Cr7 Ta1 (space group R3̄m) by ML-r2SCAN => states at Fermi level with spin-orbit coupling 0.24 per eV per atom
Fd-3m LaNi2(110) on F-43m ScAuSn(110) by ML-r2SCAN+rVV10 => interface dipole -1.6 eV
Ce3 Cu4 Sb4 (space group Immm) by ML-r2SCAN => size of the spin polarisation at Fermi level 17 %
Fe2PtBi (space group P4/mmm) by ML-r2SCAN => interband ε2 (3 eV) 14